About these data: all values are estimated by a machine-learned model of the named method and are neither calculated nor measured. Some random noise has been added.

Based on ML-predicted r²SCAN+rVV10, the interfacial work of separation (both surfaces relaxed, impurity retained by the one that binds it more strongly) for the In (101)/ZrSi₂ (001) (C49 type) stack with 11.0 atoms/nm² of C between the layers (remark: this method has passed no lab check, and failed one on pairs that react) is estimated at 0.6 J m⁻².
This section concerns an extra Co atom between lattice sites held at a cluster of four As substituted next to a vacancy in diamond cubic Si (Fd-3m), whose neutral-interstitial binding energy in ML-predicted HSE06 is 2.02 eV.
Checked the ML-predicted r²SCAN+rVV10 relaxed film-substrate work of separation for the Cr (110)-on-NaF (001) (rock salt type) interface carrying 3.2 H atoms per square nanometre (remark: this method failed a lab check: a work of adhesion's change between two substrates) and got 0.4 J m⁻².
For reference, the ML-predicted HSE06 interstitial-to-cluster binding energy for B at an interstitial site attached to a vacancy whose nearest neighbours include four Ga in germanium (remark: all defects neutral) is 4.6 eV.
In ML-predicted r2SCAN, the segregation energy (negative when the best interface site is more stable than a site inside the semiconductor) associated with TaB₂ on SiGe (110) with an extra Pt atom between lattice sites at the interface (remark: an idealized interface) is about -1.9 eV.
What does ML-predicted HSE06 give for the binding energy Eb (neutral defects, positive means attraction) of interstitial Hf next to interstitial Ta in hexagonal La2O3 (P-3m1)? 0.81 eV.
Estimated dopant segregation energy for the La/Ge (001) heterointerface hosting an extra Mn atom between lattice sites (remark: an idealized interface) (ML-predicted r2SCAN): about -1.9 eV.
